TiNb3Ga3Si2Ni6 (#8) was studied in ML-r2SCAN, where its absolute spin polarisation at the Fermi level equals 6.1 %.
Within ML-r2SCAN+rVV10, CuZnCr4Te8 (#216) is found to have an absolute spin polarisation at the Fermi level of 47.6 %.
RuRhO3 (P2/m) was studied in ML-r2SCAN, where its absolute spin polarisation at the Fermi level equals 0.5 %.
Within ML-r2SCAN, ScNi6Ge4 (#166) is found to have an absolute spin polarisation at the Fermi level of 4.2 %.
Within ML-r2SCAN, Co2H (Pbcn) is found to have an absolute spin polarisation at the Fermi level of 57.5 %.
La3Cr4Pd8In (P-1) was studied in ML-r2SCAN, where its absolute spin polarisation at the Fermi level equals 0.7 %.
Co8Al (#139) was studied in ML-OFR2, where its absolute spin polarisation at the Fermi level equals 57.1 %.
Co3Ni3C (P-3m1) was studied in ML-PBEsol, where its absolute spin polarisation at the Fermi level equals 51.8 %.
TbAl8Fe2Si2 (#139) was studied in ML-r2SCAN (remark: 4f moments left out), where its absolute spin polarisation at the Fermi level equals 0.5 %.
PmUTa3 (#2) was studied in ML-r2SCAN (remark: 4f moments left out), where its absolute spin polarisation at the Fermi level equals 0.0 %.
Within ML-r2SCAN+rVV10, FeLiZnP2 (P3m1) is found to have an absolute spin polarisation at the Fermi level of 0.5 %.
Within ML-r2SCAN, EuZr3C2P2 (#166) is found to have an absolute spin polarisation at the Fermi level of 1.2 %.